amorphous Co59Fe24P17
functional: ML-r2SCAN
remark: a learned potential made the glass
gravimetric density: 7.93 g/cm3

amorphous Ni64B21Zr15
functional: ML-r2SCAN
remark: a learned potential made the glass
gravimetric density: 8.02 g/cm3